Learned estimates of DFT results for real and hypothetical materials.

According to ML-r2SCAN+rVV10 with HSE06 band edges, the V2B3(010)/InAs(110) interface (remark: this method failed a lab check) has an n-type SBH of -0.32 eV. At the ML-r2SCAN+rVV10 with HSE06 band edges level, the Co2FeAl(110)/Ge4As2Te7(0001) interface (remark: this method failed a lab check) shows an n-type SBH of 0.06 eV. According to ML-r2SCAN+rVV10 with HSE06 band edges, the MoSi2(101)/As2Te3(001) interface (remark: this method failed a lab check) has an n-type SBH of 0.14 eV. At the ML-r2SCAN+rVV10 with HSE06 band edges level, Pnma TiSi(001) on R-3m RbSmO2(10-14) (remark: this method failed a lab check; 4f levels left out) shows an n-type SBH of 1.10 eV.